Take the ML-estimated IP of N2TeSiSCl2 to be 7.16 eV.
Specification: ML-estimated ionization potential I_p of ZrS0.9Se1.1, 6.14 eV